These calculated values have been blurred a little, so none is exact.

Method: approximate HSE06; property: binding energy of the complex (EF at the VBM, positive = bound); structure: the (S_N–Be_Al) defect complex in w-AlN; value: about 0.88 eV.
For the (Y_Hf–Sr_Hf) defect complex in monoclinic HfO2, approximate HSE06 gives the binding energy of the complex (EF at midgap, positive = bound) as about -0.69 eV.
Within approximate r²SCAN, the binding energy of the complex ((La_Hf–Sr_Hf)[-] formed from La_Hf[-] + Sr_Hf[0], positive = bound) for La on Hf's site next to Sr on Hf's site in HfO2 (Pca21) comes to -0.3 eV.
The table lists the approximate HSE06 binding energy of the complex ((B_Ga–N_i)[-] formed from B_Ga[0] + N_i[-], positive = bound) for B on Ga's site next to interstitial N in wurtzite GaN (P63mc) as about 1.3 eV.
Turning to the (Ta_W–Cl_Se) defect complex in 2H-WSe2 (P6_3/mmc), the approximate r²SCAN binding energy of the complex ((Cl_Se–Ta_W)[0] formed from Cl_Se[+] + Ta_W[-], positive = bound) amounts to 0.9 eV.
The approximate HSE06 binding energy of the complex ((Al_Hf–Zr_Hf)[-] formed from Al_Hf[-] + Zr_Hf[0], positive = bound) for the (Zr_Hf–Al_Hf) defect complex in monoclinic HfO2 is -0.07 eV.
The approximate r²SCAN functional places the binding energy of the complex ((Al_Sc–Al_Sc)[-] formed from Al_Sc[-] + Al_Sc[0], positive = bound) for the (Al_Sc–Al_Sc) defect complex in cubic Sc2O3 at -0.35 eV.
